Machine-learning estimates, not calculations

Within estimated r2SCAN+rVV10, a film of P4/nmm PaAs₂ (001) on Pnnm CuSe₂ (101) is found to have a work of separation of 0.88 J/m².
a film of Pm-3m TmTl (111) on P-4m2 Si₃Ge (210) [diamond structure (310)] was studied in estimated r2SCAN+rVV10 (remark: this method failed a lab check: work of separation), where its work of separation equals 2.64 J/m².